{"formula": "BaSrBr2Cl2", "sg": "P21/c", "xc": "ML-r2SCAN+rVV10", "m*_DOS (electrons) [m₀]": 0.65}
{"formula": "K3Ba6NbSn3TeS15", "sg": "P21", "xc": "ML-r2SCAN+rVV10", "m*_DOS (electrons) [m₀]": 3.6}